Read every value below as a machine-learned estimate of what the stated method would give, not as a calculation or measurement. Some random noise has been added.

Estimated HSE06 predicts the attachment energy (one extra neutral interstitial joining a neutral cluster, positive if bound) for a cluster of one C substituted next to a vacancy in diamond cubic Si (Fd-3m) after capturing one gold atom in an interstitial position to be about 5.82 eV.
The estimated HSE06 number for the binding energy of the complex for neutral defects (positive if bound) of H on P's site next to interstitial Co in zinc-blende InP (F-43m) is 1.8 eV.
For Hf_N–Zrᵢ in sinoite (N₂OSi₂), the complex binding energy for neutral pair from neutral constituents (energy released on pairing) expected from estimated HSE06 is 3.96 eV.
Question: For Si containing the silver interstitial attached to a monovacancy with four B substituted in its first shell (remark: all defects neutral), what is the interstitial trapping energy in estimated HSE06? Answer: 3.69 eV.
Note that the estimated r²SCAN interface segregation energy (lowest-energy interface site minus semiconductor bulk site) for one carbon atom in an interstitial position at the silicon(111) face beneath a layer of LaIr5 (remark: an idealized interface) is about -2.4 eV.
Going by estimated HSE06, the sequential binding energy (energy with which the preformed neutral cluster holds one further neutral interstitial) for an interstitial ruthenium atom added to a single SeV defect in Si should be 3.5 eV.
For a system consisting of the Fe-Ta pair (Fe(In)–Ta(i)) in bixbyite indium oxide (Ia-3, no. 206), the estimated HSE06 binding energy (isolated defects minus complex) for neutral defects is about 2.8 eV.
Based on estimated HSE06, the E<sub>bind</sub> (neutral pair from neutral constituents, positive = bound) for the aluminum-niobium pair (Al<sub>Ge</sub>–Nb<sub>Ge</sub>) in germanium is estimated at about 0.6 eV.
Within the estimated r²SCAN approximation, the best-site segregation energy for the Au_i defect at the tantalum disulfide/silicon(001) interface (remark: an idealized interface) takes the value -2.6 eV.
With exchange and correlation described by estimated HSE06, the binding energy (positive if they attract) (between neutral defects) for a F–Sc defect pair (F(N)–Sc(B)) in c-BN is 2.2 eV.
For the indium–manganese complex (In_Si–Mnᵢ) in zinc-blende SiGe (ordered alloy), the binding energy (positive if they attract) (between neutral defects) expected from estimated HSE06 is about 1.2 eV.
The value we adopt for the estimated r2SCAN+rVV10 work of separation (relaxed, with the impurity staying on whichever surface gives the lower energy) of an interface holding 5.1 atoms/nm² of chlorine between osmium(0001) and lead fluoride (110) (fluorite type) (remark: this method failed a lab check: a work of adhesion's change between two substrates) is 0.3 J/m^2.
The estimated HSE06 prediction for the pair binding energy (neutral defects, energy released on pairing) of aluminum at the hafnium position adjacent to a tantalum interstitial defect in hafnium zirconium oxide (HfZrO4) (Pc, an ordered alloy) is 5.7 eV.
Property: work of separation (relaxed separated slabs minus the joined interface, per unit area, with the impurity on its preferred side); system: cobalt aluminide (110) on Hf-terminated hafnium diboride (0001) (aluminium diboride type) with 4.7 atoms/nm² of boron between them (remark: not checked against measurements); estimated r²SCAN value: about 4.75 J/m^2.
The short answer is that the estimated r²SCAN bulk-to-interface transfer energy (dopant energy at the best interface site minus that in the semiconductor) for magnesium on the Si sublattice at the interface of silicon(001) with an overlayer of tungsten digermanide (remark: an idealized interface) is about -3.4 eV.
